Ge0.9375Si0.0625/Ge heterojunction, strained to Si0.28125Ge0.71875 (110)
functional: ML-HSE06 + SOC
remark: this method failed a lab check
conduction-band edge of the second layer above that of the first layer: 0.0 eV

In0.5Al0.5P/Ge on GaAs(001)
functional: ML-HSE06 + SOC
remark: this method failed a lab check
conduction-band edge of the second layer above that of the first layer: -0.1 eV

GaAs/In0.1875Al0.8125P on Al0.125Ga0.875Sb(001)
functional: ML-HSE06 + SOC
remark: this method failed a lab check
conduction-band edge of the second layer above that of the first layer: 0.4 eV

Ga0.6875In0.3125As/Al0.0625In0.9375P heterojunction, strained to GaAs0.625Sb0.375 (110)
functional: ML-HSE06 + SOC
remark: this method failed a lab check
conduction-band edge of the second layer above that of the first layer: 0.4 eV

GaSb0.8125As0.1875/AlP heterojunction, strained to InAs (001)
functional: ML-HSE06 + SOC
remark: this method failed a lab check
conduction-band edge of the second layer above that of the first layer: -0.3 eV

GaAs/In0.5Al0.5As0.25P0.75 on In0.375Ga0.625As(001)
functional: ML-HSE06 + SOC
remark: this method failed a lab check
conduction-band edge of the second layer above that of the first layer: 0.4 eV

Al0.125In0.875P/In0.625Al0.25Ga0.125As heterojunction, strained to AlSb (110)
functional: ML-HSE06 + SOC
remark: this method failed a lab check
conduction-band edge of the second layer above that of the first layer: -0.2 eV

AlAs0.5P0.3125Sb0.1875/GaAs heterojunction, strained to GaAs (001)
functional: ML-HSE06 + SOC
remark: this method failed a lab check
conduction-band edge of the second layer above that of the first layer: 0.0 eV